Machine-learning estimates, not calculations

| Crystal | Symmetry | Case | Method | Result |
|---|---|---|---|---|
| GaN | - | In_Ga-Cr_i | surrogate HSE06 | binding energy (positive if they attract) (between neutral defects) 0.13 eV |
| alpha-quartz SiO2 | - | Sn_Si-Sn_Si | ML-predicted HSE06 | binding energy (positive if they attract) (Sn_Si(0) + Sn_Si(0) + h⁺ → Sn_Si–Sn_Si(+1)) -0.09 eV |
| 4H-SiC | - | F_C-Se_Si | ML-estimated HSE06 | binding energy (positive if they attract) (F_C(0) + Se_Si(0) → F_C–Se_Si(0)) 2.83 eV |
| θ-Al2O3 | No. 12 | gallium on the aluminum site paired with a vanadium interstitial | estimated HSE06 | binding energy (positive if they attract) (Ga_Al(0) + vanadium_i(0) → Ga_Al–vanadium_i(0)) 0.33 eV |
| β-Ga2O3 | - | Cd_Ga-Co_i | estimated HSE06 | binding energy (positive if they attract) (Cd_Ga(-1) + Co_i(+2) → Cd_Ga–Co_i(+1)) 1.05 eV |
| Si | - | Mg_Si-N_Si | ML-HSE06 | binding energy (positive if they attract) (Fermi level at mid-gap) 2.5 eV |
| HfO2 | No. 29 | F_O-Re_Hf | estimated HSE06 | binding energy (positive if they attract) (F_O(+1) + Re_Hf(+2) → F_O–Re_Hf(+3)) -0.35 eV |
| fluorite CaF2 | - | Se_F-Y_Ca | surrogate HSE06 | binding energy (positive if they attract) (Se_F(-1) + Y_Ca(-1) → Se_F–Y_Ca(-2)) 0.39 eV |
| molybdenite (MoS2) | No. 194 | K_Mo-Re_Mo | ML-HSE06 | binding energy (positive if they attract) (between neutral defects) 1.5 eV |
| ordered Hf0.5Zr0.5O2 | No. 7 | B_Hf-S_O, ordered alloy structure | ML-predicted HSE06 | binding energy (positive if they attract) (between neutral defects) 2.75 eV |
| monoclinic ZrO2 | P21/c | Sc on Zr's site next to interstitial Mn | ML-HSE06 | binding energy (positive if they attract) (Sc_Zr(-1) + Mn_i(+3) → Sc_Zr–Mn_i(+2)) 1.08 eV |
| AlN | - | Ga_Al-Cr_i | surrogate HSE06 | binding energy (positive if they attract) (Ga_Al(0) + Cr_i(-1) → Ga_Al–Cr_i(-1)) 0.34 eV |